Formula & Space group & Method & Result \\
\hline
ML MoS$_2$ contacted by Pt(100) & - & ML-r2SCAN+rVV10 & work of adhesion W$_{adh}$ for rigid separation 1.68 J/m^2 \\
FrFe$_2$S$_3$ & Cmcm & ML-r2SCAN and r2SCAN+rVV10 & electronic contribution to the dielectric constant 5.81 \\